Values estimated by a neural network (not first-principles results).

Q: What does ML-HSE06 + SOC give for an In$_{0.375}$Al$_{0.3125}$Ga$_{0.3125}$P/GaP heterostructure on a (110) InP substrate (remark: this method failed a lab check)?
A: The ΔE$_{v}$ (In$_{0.375}$Al$_{0.3125}$Ga$_{0.3125}$P relative to GaP) is -0.28 eV.